Within ML-HSE06 hybrid DFT, triclinic Hf2Zr2Si4Sn3Bi2Pt4 in P1 is found to have a predicted Eg of 0.3 eV.
Ba(H2Se)(SeH)2 in Pmc21 was studied in ML-HSE06 hybrid DFT, where its predicted Eg equals 4.0 eV.
BaSb2O(BO3)2 in Cmcm was studied in ML-HSE06 hybrid DFT, where its predicted Eg equals 4.1 eV.
trigonal TlGaSnF6 in P3 was studied in ML-HSE06 hybrid DFT, where its predicted Eg equals 5.1 eV.
Within ML-HSE06 hybrid DFT, NaCu2Ag2Cl5 in Pna21 is found to have a predicted Eg of 2.5 eV.
rhombohedral lithium thioindate in R-3m was studied in ML-GW (G0W0@r2SCAN), where its predicted Eg equals 3.1 eV.
tetragonal Li2AgSbS4 in I-4 was studied in ML-HSE06 hybrid DFT, where its predicted Eg equals 2.5 eV.
Within ML-HSE06 hybrid DFT, SrScF4 in I41md is found to have a predicted Eg of 1.6 eV.